Estimated by a model fitted to DFT

α-aluminum(III) oxide [R3̄c], oxygen–chlorine defect pair (Oᵢ–Cl_O) by estimated DFT-HSE06 → binding energy (positive if they attract) (Fermi level at the conduction band's bottom) 0.94 eV
wurtzite GaN [P63mc], W on Ga's site next to Zr on Ga's site by surrogate DFT-HSE06 → binding energy (positive if they attract) (between neutral defects) 0.42 eV
C-type scandium sesquioxide, hafnium–fluorine defect pair (Hf_Sc–F_O) by surrogate DFT-HSE06 → binding energy (positive if they attract) (F_O(-1) + Hf_Sc(-1) → F_O–Hf_Sc(-2)) 0.34 eV
cubic diindium trioxide, oxygen–calcium defect pair (Oᵢ–Ca_In) by surrogate DFT-HSE06 (remark: shallow levels aren't counted) → transition level above valence band (0/-1) 1.66 eV
beta-trisilicon tetranitride [P6₃/m], scandium–gallium defect pair (Sc_Si–Ga_Si) by ML-DFT-HSE06 (remark: shallow levels aren't counted) → transition level above valence band (-1/-2) 1.45 eV
columbium, diffusion of the Ge_Nb-Va_Nb complex by ML-predicted DFT-r2SCAN → migration barrier 1.03 eV
diamond cubic Si [Fd-3m], interstitial Cr next to interstitial O by ML-estimated DFT-HSE06 (remark: shallow levels aren't counted) → transition level above valence band (+1/0) 1.13 eV
m-zirconium(IV) oxide, chlorine–barium defect pair (Cl_O–Ba_Zr) by ML-estimated DFT-HSE06 (remark: shallow levels aren't counted) → transition level above valence band (+4/+3) 0.19 eV
zinc-blende GaAs [F-43m], W on Ga's site next to Y on Ga's site by estimated DFT-HSE06 → binding energy (positive if they attract) (W_Ga(+2) + Y_Ga(0) → W_Ga–Y_Ga(+2)) 0.07 eV
zinc monoxide, nickel diffusing interstitially, net charge 0 by surrogate DFT-r2SCAN → migration barrier 0.72 eV
zinc-blende SiGe, carbon–vacancy defect pair (Cᵢ–Va_Si), long-range-ordered alloy by estimated DFT-HSE06 (remark: shallow levels aren't counted) → transition level above valence band (0/-1) 0.57 eV
alpha-beryllium monoxide, potassium–vacancy defect pair (Kᵢ–Va_Be) by ML-estimated DFT-HSE06 → binding energy (positive if they attract) (v_Be(0) + K_i(+1) → v_Be–K_i(+1)) 1.79 eV
yttrium aluminium garnet [Ia3̄d], zirconium diffusing interstitially, garnet, doubly positive by surrogate DFT-r2SCAN → migration barrier 1.32 eV
zinc-blende InP [F-43m], As on In's site next to interstitial F by ML-predicted DFT-HSE06 → binding energy (positive if they attract) (As_In(+2) + F_i(-1) → As_In–F_i(+1)) 0.92 eV
aluminium arsenide, diffusion of the Zr_Al-Va_Al complex, doubly negative by ML-predicted DFT-HSE06 → migration barrier 2.09 eV
cassiterite (tin(IV) oxide), manganese–fluorine defect pair (Mn_Sn–F_O) by ML-DFT-HSE06 → binding energy (positive if they attract) (between neutral defects) 1.18 eV
2H-tungsten(IV) selenide, tungsten–gallium defect pair (Wᵢ–Ga_Se) by ML-predicted DFT-HSE06 (remark: shallow levels aren't counted) → transition level above valence band (+1/0) 0.57 eV
InGaZnO4 [P2/m], Al on Ga's site next to Hf on In's site, an ordered alloy by ML-estimated DFT-HSE06 → binding energy (positive if they attract) (between neutral defects) 0.06 eV
C-type yttrium sesquioxide, vacancy–niobium defect pair (Va_Y–Nb_Y) by ML-estimated DFT-HSE06 (remark: shallow levels aren't counted) → transition level above valence band (+2/-1) 1.36 eV
CuAu-I ordered InGaAs2 [P-4m2], Ag on In's site next to Cu on Ga's site, an ordered alloy by ML-DFT-HSE06 → binding energy (positive if they attract) (between neutral defects) 0.24 eV
alpha-quartz silicon(IV) oxide, vacancy–iron defect pair (Va_Si–Fe_Si) by ML-estimated DFT-HSE06 (remark: shallow levels aren't counted) → transition level above valence band (+2/+1) 0.29 eV
hafnium zirconate [Pc], sulfur–barium defect pair (S_O–Ba_Hf), long-range-ordered alloy by ML-DFT-HSE06 → binding energy (positive if they attract) (Ba_Hf(-2) + S_O(+2) → Ba_Hf–S_O(0)) 1.56 eV
gallium sesquioxide [C2/m], diffusion of the P_Ga-Va_Ga complex, β-phase, singly negative by ML-predicted DFT-r2SCAN → migration barrier 3.58 eV
magnesium monoxide, hydrogen–iron defect pair (Hᵢ–Feᵢ) by surrogate DFT-HSE06 → binding energy (positive if they attract) (Fermi level at the valence band's top) -1.17 eV